* C₈H₂₀N₂NiCl₆ in P2₁/c, monoclinic: ML-r2SCAN+rVV10 hole mass 9 m_e
* Ge₁₋ₓSnₓ (x = 0.125)/Si₁₋ₓGeₓ (x = 0.25) interface, strained to Ge (001): ML-HSE06 + spin-orbit coupling (remark: this method failed a lab check) hole barrier from the first layer into the second 0.7 eV
* ScBiSiO₅ in P2₁/c, monoclinic: ML-r2SCANh electronic permittivity 4.0
* VSc₆Y₇C₂₁O₃ in P4̄m2, tetragonal: ML-r2SCAN+U (remark: without LO-TO splitting) highest zone-center phonon 1676 cm⁻¹